Properties predicted by machine learning for materials that may not exist.

1. amorphous As69Y18C13 oxide: ML-r²SCAN (remark: a learned potential made the glass) ε_s 9.2
2. amorphous 89.6HfO2–4.2Al2O3–6.2ZrO2 (mol%): ML-r²SCAN (remark: a learned potential made the glass) ε_s 18.8